# Estimates from a network trained on simulations for materials that may not exist (not calculations)

When a (0001) slab of rhombohedral NiWO3 in R-3 is calculated with ML-r²SCAN, the ionisation energy is 4.2 eV.
When the (010) surface of SrLaMgAsO6 in Pc is calculated with ML-r²SCAN, the ionisation energy is 6.1 eV.
When a (11-20) slab of rhombohedral N2O3 (nitrogen sesquioxide) in R3m is calculated with ML-r2SCAN+rVV10, the ionisation energy is 7.5 eV.
We ran ML-r²SCAN on a (001) slab of triclinic La6O8(O2) in P-1 and found that its ionisation energy is 5.1 eV.
We ran ML-r²SCAN on a (100) slab of orthorhombic AlAsO4 (aluminum orthoarsenate) in Pnma and found that its ionisation energy is 8.7 eV.
We ran ML-r2SCAN+rVV10 on the (101) surface of Ag2In2Te3S in C2 and found that its ionisation energy is 5.5 eV.
We ran ML-r²SCAN on a (010) slab of triclinic FeC3O3S in P-1 and found that its ionisation energy is 6.3 eV.
We ran ML-r2SCAN+rVV10 on a (110) slab of monoclinic SrHgSiS4 in Cm and found that its ionisation energy is 6.2 eV.